Formula; Space group; Method; Energy of formation [eV/atom]
Ag4BaZn2; I4/mmm, no. 139; ML-r2SCAN meta-GGA; -0.11
As2Sn; Pa-3, no. 205; ML-r²SCAN+rVV10; -0.01
NaSrBiSe3; C2/m; ML-r2SCAN meta-GGA; -1.35
Y5Zn2; P21/m; ML-r2SCAN meta-GGA; -0.19
Bi2RhZr4; I4/mcm, no. 140; ML-r2SCAN meta-GGA; -0.59
AgAl5Cr; P4/mmm, no. 123; ML-r2SCAN meta-GGA; -0.02
CrS5Ta2Te; Cm, no. 8; ML-r²SCAN+D4; -0.97
InMgMoTa9; P3c1, no. 158; ML-r2SCAN meta-GGA; 0.05